A fitted model's guesses for real and hypothetical materials

* Re2CuAlLa2O13 (space group Pmna, orthorhombic): ML-r2SCAN meta-GGA hole Frohlich coupling 7.5
* CsLiN2H4 (space group P6_222, hexagonal): ML-r2SCAN meta-GGA hole Frohlich coupling 10.9
* Ti3Nd4O12 (space group I-43d, cubic): ML-r2SCAN meta-GGA hole Frohlich coupling 5.5
* SnGa2MgO6 (space group R3, rhombohedral): ML-r2SCAN meta-GGA hole Frohlich coupling 5.1
* ThLaAcNa2S4O2 (space group P3, trigonal): ML-r2SCAN meta-GGA hole Frohlich coupling 3.6
* AlNaO2 (space group P6_3/mmc, hexagonal): ML-r2SCAN meta-GGA hole Frohlich coupling 4.7
* InKCl4 (space group I4_1/a, tetragonal): ML-r²SCAN+rVV10 and r²SCAN hole Frohlich coupling 12.5
* Sc2TeS2 (space group Immm): ML-r²SCAN+rVV10 and r²SCAN hole Frohlich coupling 0.74
* Cs2O2 (space group Immm): ML-r2SCAN meta-GGA hole Frohlich coupling 6.1
* BeGeAs2 (space group P4/n, tetragonal): ML-r2SCAN meta-GGA hole Frohlich coupling 0.068
* Pb2AsGaS5 (space group Cmc2_1, orthorhombic): ML-r²SCAN+rVV10 and r²SCAN hole Frohlich coupling 1.91
* In6Ga4Te25 (space group C2/m): ML-r²SCAN+rVV10 and r²SCAN hole Frohlich coupling 1.05
* B24As3P (space group R3m, rhombohedral): ML-r²SCAN+rVV10 and r²SCAN hole Frohlich coupling 0.044
* BiSeBr (space group Pnma): ML-r²SCAN+rVV10 and r²SCAN hole Frohlich coupling 2.43
* TaAgRb2S4 (space group Fddd, orthorhombic): ML-r²SCAN+rVV10 and r²SCAN hole Frohlich coupling 4.3
* ZnIn2O4 (space group C2/m, monoclinic): ML-r²SCAN+rVV10 and r²SCAN hole Frohlich coupling 3.9
* LaRbK5F9 (space group C2/m, monoclinic): ML-r2SCAN meta-GGA hole Frohlich coupling 23.6
* In2NiTe2S2 (space group Cccm, orthorhombic): ML-r²SCAN+rVV10 and r²SCAN hole Frohlich coupling 0.82
* K2NaAlP2 (space group Ibam): ML-r²SCAN+rVV10 and r²SCAN hole Frohlich coupling 2.60
* V2Tl2Rb2O7 (space group P-3m1, trigonal): ML-r2SCAN meta-GGA hole Frohlich coupling 6.2
* Sc(NH3)I3 (space group P-1): ML-r²SCAN+rVV10 and r²SCAN hole Frohlich coupling 2.57
* CdLuAsSe (space group Pnma, orthorhombic): ML-r²SCAN+rVV10 and r²SCAN hole Frohlich coupling 0.83
* NaGeNbO5 (space group C2/c, monoclinic): ML-r2SCAN meta-GGA hole Frohlich coupling 6.2
* InSBr (space group Pnna, orthorhombic): ML-r²SCAN+rVV10 and r²SCAN hole Frohlich coupling 3.02
* In6O8(O2) (space group P21/c): ML-r2SCAN meta-GGA hole Frohlich coupling 5.9
* ZnCaMgN2 (space group I4mm, tetragonal): ML-r2SCAN meta-GGA hole Frohlich coupling 1.63
* HfTb2O5 (space group Pnma, orthorhombic): ML-r2SCAN meta-GGA hole Frohlich coupling 4.0
* DyKTe2 (space group Pma2, orthorhombic): ML-r²SCAN+rVV10 and r²SCAN hole Frohlich coupling 1.50
* Sb2CdO4 (space group C2/m): ML-r²SCAN+rVV10 and r²SCAN hole Frohlich coupling 3.6
* Lu4SiO8 (space group Pnma, orthorhombic): ML-r2SCAN meta-GGA hole Frohlich coupling 6.3
* MgEr3GeS7 (space group P6_3, hexagonal): ML-r2SCAN meta-GGA hole Frohlich coupling 2.00
* ordered Sr0.625Ca0.375Te (space group R-3m, rhombohedral): ML-r²SCAN+rVV10 and r²SCAN hole Frohlich coupling 1.44